Approximate values from a learned model for materials that may not exist (not first-principles results):

Crystal & Symmetry & System & Theory & Frequency below which heat is carried (50%) [cm-1] \\
\hline
MnFr$_{3}$O$_{3}$ & P$\bar{1}$ & 300 K & ML-r2SCAN+U & 29.3 \\
Ba4Sr8Ca3S15 & P1 & at 300 K & ML-r2SCAN & 40.7 \\
BiCuRb$_{2}$ & Cmcm & 300 K & ML-r2SCAN+rVV10 & 21.3 \\
CuZn$_{2}$O$_{4}$ & P4$_{1}$22 & 300 K & ML-r2SCAN+U & 52.5 \\
TiMgAc$_{2}$S$_{6}$ & C2/m & 300 K & ML-r2SCAN+rVV10 & 47.1 \\
Ca$_{2}$SiS$_{4}$ (calcium thiosilicate) & P2$_{1}$/m & 300 K & ML-r2SCAN & 57.9 \\
BaNdSn2S6 & Pmc21 & at 300 K & ML-r2SCAN & 35.9 \\
Ca$_{3}$NF$_{3}$ & Pm$\bar{3}$m & 300 K & ML-r2SCAN & 95 \\
Mn$_{2}$NiNa$_{2}$O$_{6}$ & C2/m & 300 K & ML-r2SCAN & 103 \\
CrCdTeO$_{6}$ & P4$_{2}$nm & 300 K & ML-r2SCAN & 67.4 \\
NaBiW$_{2}$O$_{8}$ (sodium bismuth tungstate) & P2/c & 300 K & ML-r2SCAN & 54.0 \\
Ga$_{2}$MnTe$_{2}$S$_{2}$ & P1 & 300 K & ML-r2SCAN & 34.9 \\
KHGe$_{3}$O$_{2}$ & P2$_{1}$/c & 300 K & ML-r2SCAN & 36.6 \\
Zr$_{2}$SrBa$_{15}$S$_{20}$ & C2 & 300 K & ML-r2SCAN+rVV10 & 30.4 \\
Y3ScCu2S8 & P21 & at 300 K & ML-r2SCAN & 38.1 \\
Hg$_{2}$CdZn$_{4}$Mg$_{3}$Te$_{10}$ & I4mm & 300 K & ML-r2SCAN+rVV10 & 26.1 \\
Zn$_{6}$Mg$_{5}$B$_{3}$As$_{3}$S$_{11}$ & R3m & 300 K & ML-r2SCAN & 52.9 \\
Sr$_{4}$SbPO & I4mm & 300 K & ML-r2SCAN & 39.9 \\
SnAuBiTe$_{3}$ & P2$_{1}$/m & 300 K & ML-r2SCAN & 21.8 \\
Al$_{3}$Be$_{2}$Zn$_{2}$Li$_{3}$S$_{10}$ & P$\bar{1}$ & 300 K & ML-r2SCAN & 48.7 \\
Ra$_{4}$SbPO & I4mm & 300 K & ML-r2SCAN+rVV10 & 24.4 \\
Ag$_{2}$GaInCs$_{2}$B$_{2}$S$_{8}$ & P$\bar{1}$ & 300 K & ML-r2SCAN & 22.5 \\
Mg5Ge2P6 & Pbam & at 300 K & ML-r2SCAN & 64.2 \\
Cu$_{2}$RaO$_{3}$ & Cmmm & 300 K & ML-r2SCAN & 55.9 \\
NpScSr$_{2}$O$_{6}$ & P2$_{1}$/c & 300 K & ML-r2SCAN+U & 54.5 \\
InSiPS & R3m & 300 K & ML-r2SCAN+rVV10 & 76.8 \\
VY$_{3}$O$_{7}$ & Amm2 & 300 K & ML-r2SCAN & 66.2 \\
GaCuTeS & I2$_{1}$2$_{1}$2$_{1}$ & 300 K & ML-r2SCAN & 34.8 \\
TlAs$_{3}$O$_{9}$ & C222$_{1}$ & 300 K & ML-r2SCAN & 39.1 \\
InCuSiSe$_{4}$ & I$\bar{4}$ & 300 K & ML-r2SCAN+rVV10 & 32.3 \\
SrRaC$_{2}$O$_{6}$ & Pmc2$_{1}$ & 300 K & ML-r2SCAN & 40.7 \\
AgTiP$_{2}$O$_{8}$ & C2/m & 300 K & ML-r2SCAN & 74.6 \\